{"compound": "BiAgCa6C7O7", "space_group": "P2_1/c, #14", "method": "ML-r2SCANh", "estimated E_gap [eV]": 1.44}
{"compound": "TaV6Sn2Au3", "space_group": "P4/mmm", "system": "(201) surface", "method": "ML-r2SCAN+rVV10", "surface energy per unit area [J/m²]": 1.93}